Surrogate-model predictions

RuAl(110) on a MoSi2(110) substrate
functional: surrogate r2SCAN+rVV10
remark: this method has passed no lab check, and failed one on pairs that react
interfacial work of separation: 4.51 J/m²

Ni(001) on a W2C(111) substrate
functional: surrogate r2SCAN+rVV10
remark: this method has passed no lab check, and failed one on pairs that react
interfacial work of separation: 4.24 J/m²

YSe(100) deposited on BaZrN2(001)
functional: surrogate r2SCAN+rVV10
remark: this method failed a lab check: work of separation
interfacial work of separation: 1.26 J/m²

HoTe(100) deposited on SnO2(110)
functional: surrogate r2SCAN+rVV10
remark: this method failed a lab check: work of separation
interfacial work of separation: 1.86 J/m²

P213 CoSi(100) on Fm-3m CdO(100)
functional: surrogate r2SCAN+rVV10
remark: this method failed a lab check: work of separation
interfacial work of separation: 1.48 J/m²

MnPd(001) deposited on VTc(100)
functional: surrogate r2SCAN+rVV10
interfacial work of separation: 4.78 J/m²

Zr(10-10) deposited on Pr2O2Se(01-11)
functional: surrogate r2SCAN+rVV10
remark: this method failed a lab check: work of separation
interfacial work of separation: 1.95 J/m²

Pt3Sn(111) on a WSi2(101) substrate
functional: surrogate r2SCAN+rVV10
remark: this method has passed no lab check, and failed one on pairs that react
interfacial work of separation: 3.3 J/m²

Ni2Ge(100) deposited on LaSeF(10-10)
functional: surrogate r2SCAN+rVV10
remark: this method failed a lab check: work of separation
interfacial work of separation: 0.48 J/m²

Ir(110) deposited on ErSb(100)
functional: surrogate r2SCAN+rVV10
interfacial work of separation: 3.2 J/m²

MoN(10-10) deposited on rhombohedral CuAlO2(01-12)
functional: surrogate r2SCAN+rVV10
remark: this method failed a lab check: work of separation
interfacial work of separation: 1.87 J/m²

Ag(100) deposited on Cs2TeCl6(100)
functional: surrogate r2SCAN+rVV10
remark: this method failed a lab check: work of separation
interfacial work of separation: 0.27 J/m²

Pm-3m TiIr3(100) on P4/nmm TaMoN(001)
functional: surrogate r2SCAN+rVV10
interfacial work of separation: 3.22 J/m²

Cmcm ZrSi2(001) on I4/m CsAgO(110)
functional: surrogate r2SCAN+rVV10
remark: this method failed a lab check: work of separation
interfacial work of separation: 1.05 J/m²

TiS3(001) deposited on Ba2ZrS4(001)
functional: surrogate r2SCAN+rVV10
interfacial work of separation: 0.34 J/m²

Pm-3n Nb3Sn(110) on C2/c Ta6S(100)
functional: surrogate r2SCAN+rVV10
interfacial work of separation: 4.51 J/m²

Cc Cu2GeSe3(010) on F-43m ZnSe(110)
functional: surrogate r2SCAN+rVV10
interfacial work of separation: 1.08 J/m²

NbPd3(101) deposited on MoO3(100)
functional: surrogate r2SCAN+rVV10
remark: this method failed a lab check: work of separation
interfacial work of separation: 2.75 J/m²

P63/mmc Tb(10-10) on P63/mmc Ti3SiC2(0001)
functional: surrogate r2SCAN+rVV10
interfacial work of separation: 3.63 J/m²

TiAl(101) deposited on KNdS2(10-11)
functional: surrogate r2SCAN+rVV10
remark: this method failed a lab check: work of separation
interfacial work of separation: 1.03 J/m²

F-43m GaP(111)B on Fm-3m HgF2(111)
functional: surrogate r2SCAN+rVV10
interfacial work of separation: 2.18 J/m²

Nb3S4(10-10) deposited on Na2PtO2(011)
functional: surrogate r2SCAN+rVV10
remark: this method failed a lab check: work of separation
interfacial work of separation: 1.17 J/m²

CoGe(110) deposited on tetragonal MoO2(100)
functional: surrogate r2SCAN+rVV10
interfacial work of separation: 1.59 J/m²

Mo3Al2C(100) deposited on ZrIr3(111)
functional: surrogate r2SCAN+rVV10
interfacial work of separation: 4.71 J/m²